Machine-learning estimates for possibly hypothetical materials (not calculations):

We ran ML-r2SCAN+rVV10 on a-Ta0.36Ga0.32Te0.32 (remark: a learned potential made the glass) and found that its Young modulus is 65 GPa.